Estimates from a network trained on simulations for known or invented materials (not calculations):

Q: What does ML-r2SCAN+rVV10 with HSE06 band edges give for V on Mg's site in MgCd2Se2S (Cmc21) (remark: further charges may be stable)?
A: The (+1/0) donor level above the valence band is 1.9 eV.

Q: What does ML-r2SCAN with HSE06 band edges give for substitutional Bi on the Sn site in Zn2SnO4 (Imma, orthorhombic) (remark: further charges may be stable)?
A: The (+1/0) donor level above the valence band is 1.4 eV.

Q: What does ML-r2SCAN+rVV10 with HSE06 band edges give for the Sb vacancy in CdAlSbTe (R3m, rhombohedral) (remark: further charges may be stable)?
A: The (+1/0) donor level above the valence band is 0.5 eV.

Task: estimate the ML-HSE06 hybrid DFT result for substitutional In on the Cd site in B1 CdO (remark: further charges may be stable).
Answer: (+1/0) donor level above the valence band 0.9 eV

Task: estimate the ML-HSE06 hybrid DFT result for the O vacancy in RbCdP3O9 (Pnma, orthorhombic) (remark: further charges may be stable).
Answer: (+1/0) donor level above the valence band 1.9 eV

Task: estimate the ML-HSE06 hybrid DFT result for interstitial Lu in LuVO4 (P2/c) (remark: further charges may be stable).
Answer: (+1/0) donor level above the valence band 2.7 eV

Task: estimate the ML-DD-RSH-CAM result for substitutional Cu on the Zn site in ZnSc2O4 (Fd-3m, cubic) (remark: further charges may be stable).
Answer: (+1/0) donor level above the valence band 2.0 eV

Task: estimate the ML-r2SCAN with HSE06 band edges result for substitutional O on the P site in MnP4 (P-1, triclinic) (remark: further charges may be stable).
Answer: (+1/0) donor level above the valence band 0.6 eV

Q: What does ML-HSE06 hybrid DFT give for Zn on the Ag site in AgZn2AlO4 (I-42m, tetragonal) (remark: further charges may be stable)?
A: The (+1/0) donor level above the valence band is 2.1 eV.

Task: estimate the ML-DD-RSH-CAM result for substitutional Si on the Al site in GaAl2As3 (Cc, monoclinic) (remark: further charges may be stable).
Answer: (+1/0) donor level above the valence band 2.2 eV

Q: What does ML-HSE06 hybrid DFT give for substitutional Gd on the Ca site in langasite-type Ca3Al3NbSi2O14 (remark: further charges may be stable; 4f levels left out)?
A: The (+1/0) donor level above the valence band is 4.5 eV.

Q: What does ML-HSE06 hybrid DFT give for Sb on Ge's site in LiVGeSe4 (I-4) (remark: further charges may be stable)?
A: The (+1/0) donor level above the valence band is 0.9 eV.

Task: estimate the ML-DD-RSH-CAM result for the Cl vacancy in SrClF (P4/nmm, tetragonal) (remark: further charges may be stable).
Answer: (+1/0) donor level above the valence band 7.0 eV

Task: estimate the ML-r2SCAN with HSE06 band edges result for substitutional P on the Si site in Cu2SiSe3 (Cc, monoclinic) (remark: further charges may be stable).
Answer: (+1/0) donor level above the valence band 0.3 eV

Q: What does ML-HSE06 hybrid DFT give for Se vacancy in Ra2SiSe4 (P21/m) (remark: further charges may be stable)?
A: The (+1/0) donor level above the valence band is 1.1 eV.

Q: What does ML-DD-RSH-CAM give for Ba on the In site in BaIn2Ge3O10 (P21/m, monoclinic) (remark: further charges may be stable)?
A: The (+1/0) donor level above the valence band is 1.6 eV.

Q: What does ML-r2SCAN with HSE06 band edges give for the F vacancy in SrScF5 (C2/c, monoclinic) (remark: further charges may be stable)?
A: The (+1/0) donor level above the valence band is 7.5 eV.

Q: What does ML-HSE06 hybrid DFT give for substitutional Zr on the Tm site in Na3Tm2InSe6 (C2/m, monoclinic) (remark: further charges may be stable; 4f levels left out)?
A: The (+1/0) donor level above the valence band is 1.8 eV.

Task: estimate the ML-HSE06 hybrid DFT result for substitutional F on the S site in Tl2Cu2Si10Se15S (P2/m, monoclinic) (remark: further charges may be stable).
Answer: (+1/0) donor level above the valence band 1.3 eV

Q: What does ML-HSE06 hybrid DFT give for a S self-interstitial in CaGaAlS4 (Cmcm, orthorhombic) (remark: further charges may be stable)?
A: The (+1/0) donor level above the valence band is 0.7 eV.

Q: What does ML-r2SCAN+rVV10 with HSE06 band edges give for Rh on Be's site in BeGa2TeSe3 (P1) (remark: further charges may be stable)?
A: The (+1/0) donor level above the valence band is 0.5 eV.

Q: What does ML-HSE06 hybrid DFT give for substitutional Mg on the Cu site in Cu2CdGeS4 (Pmn21, orthorhombic) (remark: further charges may be stable)?
A: The (+1/0) donor level above the valence band is 1.7 eV.

Q: What does ML-DD-RSH-CAM give for substitutional Ho on the Ba site in BaF2 (Pnma, orthorhombic) (remark: further charges may be stable; 4f levels left out)?
A: The (+1/0) donor level above the valence band is 9.0 eV.

Task: estimate the ML-HSE06 hybrid DFT result for substitutional In on the Cd site in CdZnTe2 (R3m, rhombohedral) (remark: further charges may be stable).
Answer: (+1/0) donor level above the valence band 1.7 eV

Task: estimate the ML-r2SCAN+rVV10 with HSE06 band edges result for substitutional S on the K site in KMgHF2 (P2/m, monoclinic) (remark: further charges may be stable).
Answer: (+1/0) donor level above the valence band 2.6 eV

Q: What does ML-r2SCAN with HSE06 band edges give for Eu on Mg's site in Mg5O4(O2) (I4/mmm) (remark: further charges may be stable)?
A: The (+1/0) donor level above the valence band is 3.3 eV.

Task: estimate the ML-HSE06 hybrid DFT result for substitutional Ti on the La site in triclinic La2W2O9 (remark: further charges may be stable).
Answer: (+1/0) donor level above the valence band 3.3 eV

Q: What does ML-r2SCAN+rVV10 with HSE06 band edges give for Ba on K's site in KYS2 (R-3m) (remark: further charges may be stable)?
A: The (+1/0) donor level above the valence band is 3.2 eV.

Task: estimate the ML-HSE06 hybrid DFT result for Al on the Ag site in AgAlSe2 (I-42d, tetragonal) (remark: further charges may be stable).
Answer: (+1/0) donor level above the valence band 1.8 eV

Q: What does ML-HSE06 hybrid DFT give for a Mo self-interstitial in Mo2SiO8 (C2221, orthorhombic) (remark: further charges may be stable)?
A: The (+1/0) donor level above the valence band is 3.1 eV.

Task: estimate the ML-r2SCAN with HSE06 band edges result for substitutional Li on the Mg site in MgAl2SiN4 (I-42m, tetragonal) (remark: further charges may be stable).
Answer: (+1/0) donor level above the valence band 0.6 eV

Q: What does ML-r2SCAN+rVV10 with HSE06 band edges give for substitutional Ba on the Ag site in Ag2CdSiTe4 (I-42m, tetragonal) (remark: further charges may be stable)?
A: The (+1/0) donor level above the valence band is 1.1 eV.